Output of a DFT surrogate.

[ML-r2SCAN with HSE06 band edges] AlGaN2(000-1) covered by Mo (remark: this method failed a lab check): Schottky barrier to the conduction band = 1.90 eV
[ML-r2SCAN with HSE06 band edges] SiGe(110) covered by RhSn (remark: this method failed a lab check): Schottky barrier to the conduction band = 0.77 eV
[ML-r2SCAN with HSE06 band edges] BP(001) covered by InP3 (remark: this method failed a lab check): Schottky barrier to the conduction band = 0.92 eV
[ML-r2SCAN with HSE06 band edges] 4H-SiC(0001) covered by Mo3Ge (remark: this method failed a lab check): Schottky barrier to the conduction band = 1.12 eV
[ML-r2SCAN with HSE06 band edges] c-BN(110) covered by Nb2Se3 (remark: this method failed a lab check): Schottky barrier to the conduction band = 3.02 eV
[ML-r2SCAN with HSE06 band edges] AlGaN2(0001) covered by Ni4B3 (remark: this method failed a lab check): Schottky barrier to the conduction band = 2.16 eV
[ML-r2SCAN with HSE06 band edges] GaN(10-10) covered by Ca (remark: this method failed a lab check): Schottky barrier to the conduction band = 1.10 eV
[ML-r2SCAN with HSE06 band edges] Si(100) covered by VNi2, with W segregated at the interface (remark: this method failed a lab check): Schottky barrier to the conduction band = 0.57 eV
[ML-r2SCAN with HSE06 band edges] InGaAs2(110) covered by CuZn (remark: this method failed a lab check): Schottky barrier to the conduction band = -0.01 eV
[ML-r2SCAN with HSE06 band edges] Ge(111) covered by NiZn (remark: this method failed a lab check): Schottky barrier to the conduction band = 0.57 eV
[ML-r2SCAN with HSE06 band edges] 3C-SiC(110) covered by PtTe (remark: this method failed a lab check): Schottky barrier to the conduction band = 0.57 eV
[ML-r2SCAN with HSE06 band edges] ScAl3 on InP(001) (remark: this method failed a lab check): Schottky barrier to the conduction band = 0.17 eV
[ML-r2SCAN with HSE06 band edges] Si(111) covered by ScAl3, with W segregated at the interface (remark: this method failed a lab check): Schottky barrier to the conduction band = 0.37 eV
[ML-r2SCAN with HSE06 band edges] β-Ga2O3(010) covered by NiGe (remark: this method failed a lab check): Schottky barrier to the conduction band = 0.87 eV
[ML-r2SCAN with HSE06 band edges] β-Ga2O3(001) covered by Ta (remark: this method failed a lab check): Schottky barrier to the conduction band = 0.01 eV
[ML-r2SCAN with HSE06 band edges] ScB12 on Ge(111) (remark: this method failed a lab check): Schottky barrier to the conduction band = 0.53 eV